Surrogate-model predictions

When P on Hf's site next to interstitial Li in HfZrO4 (Pc) (an ordered alloy) is calculated with estimated DFT-HSE06, the complex binding energy for Fermi level at the host's own trapped hole's level (positive if bound) is 0.58 eV.
When Hf on Ga's site next to Y on Ga's site in beta-Ga2O3 (C2/m) is calculated with ML-estimated DFT-HSE06, the complex binding energy for Hf_Ga[+] + Y_Ga[0] -> (Hf_Ga-Y_Ga)[+] (positive if bound) is 0.07 eV.
When the complex formed by an antimony-for-gallium substitution and a lithium-for-gallium substitution in GaN is calculated with ML-predicted DFT-HSE06, the complex binding energy for Li_Ga[-] + Sb_Ga[2+] -> (Li_Ga-Sb_Ga)[+] (positive if bound) is 1.23 eV.
When the complex formed by the potassium interstitial and a molybdenum-for-hafnium substitution in monoclinic HfO2 is calculated with surrogate DFT-HSE06, the complex binding energy for Mo_Hf[2+] + K_i[+] -> (Mo_Hf-K_i)[3+] (positive if bound) is -0.23 eV.
When the complex formed by the vanadium interstitial and an iodine-for-silicon substitution in 4H-SiC is calculated with ML-DFT-HSE06, the complex binding energy for I_Si[3+] + vanadium_i[2+] -> (I_Si-vanadium_i)[5+] (positive if bound) is -1.97 eV.
When Sb on Si's site next to interstitial H in zinc-blende SiGe (F-43m) (an ordered alloy) is calculated with estimated DFT-HSE06, the complex binding energy for Sb_Si[+] + H_i[-] -> (Sb_Si-H_i)[0] (positive if bound) is 0.55 eV.
We ran surrogate DFT-HSE06 on the complex formed by the chromium interstitial and a magnesium-for-boron substitution in c-BN and found that its complex binding energy for Fermi level at the conduction band minimum (positive if bound) is 0.45 eV.
When the complex formed by the cobalt interstitial and a carbon-for-oxygen substitution in MgO is calculated with ML-DFT-HSE06, the complex binding energy for C_O[4+] + Co_i[2+] -> (C_O-Co_i)[6+] (positive if bound) is -2.03 eV.
We ran ML-predicted DFT-HSE06 on the complex formed by the vanadium interstitial and an aluminum-for-silicon substitution in alpha-quartz SiO2 (P3_221) and found that its complex binding energy for Fermi level at the conduction band minimum (positive if bound) is -0.53 eV.
When Au on Si's site next to interstitial Cl in diamond cubic Si (Fd-3m) is calculated with ML-DFT-HSE06, the complex binding energy for Fermi level at the valence band maximum (positive if bound) is 0.67 eV.
When the complex formed by a tungsten-for-tin substitution and an antimony-for-tin substitution in rutile SnO2 (P4_2/mnm) is calculated with ML-predicted DFT-HSE06, the complex binding energy for Sb_Sn[+] + W_Sn[2+] -> (Sb_Sn-W_Sn)[3+] (positive if bound) is -0.67 eV.
We ran ML-DFT-HSE06 on the complex formed by the nitrogen interstitial and the fluorine interstitial in ZnTe and found that its complex binding energy for Fermi level at the conduction band minimum (positive if bound) is -0.13 eV.
When the complex formed by an iron-for-silicon substitution and a carbon-for-nitrogen substitution in β-Si3N4 is calculated with ML-DFT-HSE06, the complex binding energy for Fermi level at the valence band maximum (positive if bound) is 0.54 eV.
We ran ML-DFT-HSE06 on interstitial Co next to interstitial Cu in C (Fd-3m) and found that its complex binding energy for Fermi level at the valence band maximum (positive if bound) is -0.77 eV.
When a vacancy of N next to interstitial Mn in Si2N2O (Cmc21) is calculated with ML-estimated DFT-HSE06, the complex binding energy for V_N[0] + Mn_i[+] -> (V_N-Mn_i)[+] (positive if bound) is 3 eV.
When Sc on Al's site next to interstitial H in α-Al2O3 (R-3c) is calculated with ML-predicted DFT-HSE06, the complex binding energy for Fermi level at the valence band maximum (positive if bound) is 0.02 eV.